Machine-learning estimates, not calculations

## cubic Si (110) on a tetragonal WO$_3$ (001) substrate
ML-estimated r²SCAN+rVV10 results
work of separation: 1.55 J/m^2

## Fm-3m Co(111) on P-3m1 SrMg2Bi2(10-11)
ML-estimated r²SCAN+rVV10 results
remark: this method failed a lab check: work of separation
work of separation: 1.49 J/m^2

## Cu3Au-type VIr$_3$ (111) on a tetragonal FeNi (100) substrate
ML-estimated r²SCAN+rVV10 results
work of separation: 4.48 J/m^2

## cubic CoSi (110) on a hexagonal Mg (10$\bar{1}$0) substrate
ML-estimated r²SCAN+rVV10 results
work of separation: 1.93 J/m^2

## tetragonal Ba$_2$SnO$_4$ (001) on a rhombohedral InSe (0001) substrate
ML-estimated r²SCAN+rVV10 results
work of separation: 0.31 J/m^2

## hexagonal AuSn (0001) on a rhombohedral AgScO$_2$ (01$\bar{1}$2) substrate
ML-estimated r²SCAN+rVV10 results
remark: this method failed a lab check: work of separation
work of separation: 0.67 J/m^2

## rhombohedral Ti$_2$O$_3$ (01$\bar{1}$2) on an antifluorite Ir$_2$P (110) substrate
ML-estimated r²SCAN+rVV10 results
work of separation: 2.24 J/m^2

## cubic Ir$_3$Ge$_7$ (110) on a tetragonal Nb$_5$Te$_4$ (110) substrate
ML-estimated r²SCAN+rVV10 results
work of separation: 1.36 J/m^2

## orthorhombic Hf$_3$AlN (001) on a hexagonal Re (0001) substrate
ML-estimated r²SCAN+rVV10 results
work of separation: 4.24 J/m^2

## P213 PtAl(100) on Cmcm Fe3Al2Si4(010)
ML-estimated r²SCAN+rVV10 results
work of separation: 2.67 J/m^2

## wurtzite-derived Zn$_2$PN$_3$ (100) on a hexagonal WS$_2$ (0001) substrate
ML-estimated r²SCAN+rVV10 results
work of separation: 0.44 J/m^2

## F-43m GaP(110) on C2/c CaGa4O7(110)
ML-estimated r²SCAN+rVV10 results
work of separation: 1.48 J/m^2